tetragonal HgLi$_{2}$SiTe$_{4}$ (P$\bar{4}$2c, #112) by ML-r²SCAN+rVV10 → shear modulus 11.7 GPa
monoclinic NdCrO$_{4}$Cl (P2$_{1}$/c, #14), (11$\bar{2}$) slab, from the bulk band edges by ML-hybrid DFT (HSE06) (remark: 4f levels left out) → ionization energy 8.58 eV
Cu2Al2TeS3 (C2), Rh on Cu's site, in the growth that favours it most by ML-r²SCAN with HSE06 band edges (remark: further charges may be stable) → formation energy with Fermi level in mid gap 1.88 eV
monoclinic Bi$_{2}$Sr$_{2}$O$_{5}$ (P2$_{1}$/c, #14), Sr vacancy hopping, ion charge: 2, path: the easiest by ML-r²SCAN on a learned potential's paths → migration barrier 1.19 eV
amorphous Si66Ca25Ti9 oxide by ML-r²SCAN with HSE06's shift (remark: a learned potential made the glass; this method failed a lab check) → estimated Tauc gap 4.70 eV
Hg2VO4 (P21/c) by ML-r²SCAN+U (remark: without LO-TO splitting) → highest zone-center phonon frequency 903 cm-1
monoclinic Ag$_{6}$Sb$_{2}$Te$_{5}$Se$_{2}$S$_{4}$ (Cm, #8) by ML-hybrid DFT (HSE06) → estimated band gap 0.00 eV
orthorhombic HgAg$_{2}$GeS$_{4}$ (Pmn2$_{1}$, #31) by ML-DFT (r2SCAN) → hole mass 0.98 m_e
Ba$_{0.5}$Pb$_{0.5}$Ti$_{0.75}$Ge$_{0.25}$O$_{3}$/LaIn$_{0.5}$Al$_{0.5}$O$_{3}$ heterojunction, coherently strained to (001)-oriented LSAT by an ML model of a dielectric-dependent hybrid + SOC (remark: this method failed a lab check) → hole barrier from the first layer into the second 1.13 eV
tetragonal InMg$_{2}$O$_{3}$F$_{9}$ (P$\bar{4}$m2, #115) by ML-r²SCAN+rVV10 → hole mass 16.7 m_e
amorphous Ge22Sb40Se15Te23 by ML-r²SCAN+rVV10 (remark: a learned potential made the glass) → Young's modulus 27.5 GPa
non-crystalline (B$_{2}$O$_{3}$)$_{0.575}$(TiO$_{2}$)$_{0.425}$ by ML-DFT (r2SCAN) (remark: a learned potential made the glass) → static dielectric constant 6.94
InAs0.9375P0.0625/AlAs on In0.875Al0.125P(001) by ML-HSE06 + SOC (remark: this method failed a lab check) → electron barrier from the first layer into the second 0.76 eV
monolayer MoSSe (S side down) on NbS2 by ML-r²SCAN+rVV10 → unrelaxed work of separation 0.34 J/m²
Ta3V2Sn3 (Immm) by ML-DFT (r2SCAN) → bulk modulus 143 GPa
amorphous Si61Ta36La3 oxide by ML-DFT (r2SCAN) (remark: a learned potential made the glass) → estimated gap with tail states 4.05 eV
amorphous Y77Al23 oxynitride with 49% N by ML-r²SCAN+rVV10 (remark: a learned potential made the glass) → density 4.72 g/cm³
tetragonal AgRbO (I4/mmm, #139), N$_{O}$ defect by ML-r²SCAN+rVV10 with HSE06 band edges (remark: further charges may be stable) → transition level above valence band (0/-1) 2.39 eV
non-crystalline Sb$_{23}$Te$_{61}$Se$_{16}$ by ML-r²SCAN+D3 (remark: a learned potential made the glass) → formation energy 0.00 eV/atom
bilayer of MnPAs$_{4}$ by ML-r²SCAN+rVV10 (remark: this method failed a lab check) → work of separation 0.379 J/m²
trigonal ordered ZrSe$_{0.25}$S$_{1.75}$ (P3m1, #156) by ML-DFT (r2SCAN) → static dielectric constant 32.5
triclinic C$_{20}$H$_{18}$O$_{2}$ (P$\bar{1}$, #2) by ML-r²SCAN+rVV10 → formation energy -0.09 eV/atom
hexagonal GaCdLa$_{3}$S$_{7}$ (P6$_{3}$, #173) by ML-hybrid DFT (HSE06) → estimated band gap 3.20 eV
orthorhombic Pt$_{3}$Ge$_{2}$ (001) contact on trigonal magnesium bromide (0001) by ML-r²SCAN+rVV10 with HSE06 band edges (remark: this method failed a lab check) → electron barrier 2.00 eV
rhombohedral PtLi$_{6}$Na$_{2}$O$_{6}$ (R$\bar{3}$, #148) by ML-DFT (r2SCAN) → hole mass 3.7 m_e
monoclinic MgSi$_{49}$Ru$_{21}$Rh$_{5}$ (C2/m, #12) by ML-DFT (r2SCAN) → bulk modulus 199 GPa
orthorhombic Mn$_{2}$MgSe$_{3}$ (Immm, #71), (011) slab, from the bulk band edges by ML-DFT (r2SCAN) → ionization energy 5.10 eV
tetragonal AlBiSn$_{2}$S$_{4}$ (I$\bar{4}$2m, #121) by ML-DFT (r2SCAN) (remark: without LO-TO splitting) → highest zone-center phonon frequency 414 cm-1
monoclinic TiBa$_{2}$OF$_{6}$ (Cc, #9) by ML-hybrid DFT (HSE06) → static dielectric constant 13.0
silicon (111) covered by YRh$_{2}$ by ML-r²SCAN with HSE06 band edges (remark: this method failed a lab check) → electron barrier 0.53 eV
cubic LaMg (100)/titanium dioxide (110) [P4$_{2}$/mnm] by ML-r²SCAN+rVV10 (remark: this method failed a lab check) → work of separation 2.73 J/m²
orthorhombic BiNb$_{6}$Sb (Fmmm, #69) by ML-DFT (r2SCAN) (remark: without LO-TO splitting) → highest zone-center phonon frequency 251 cm-1